Surrogate-model predictions

ML-estimated HSE06 hybrid DFT run on Si, Cl(i)-Co(i) complex (remark: shallow levels aren't counted) finished: (0/+1) defect level above the top of the valence band = 0.67 eV
ML-estimated HSE06 hybrid DFT run on HfZrO4 (Pc), C on O's site next to Li on Zr's site, an ordered alloy (remark: shallow levels aren't counted) finished: (-3/-1) defect level above the top of the valence band = 3.92 eV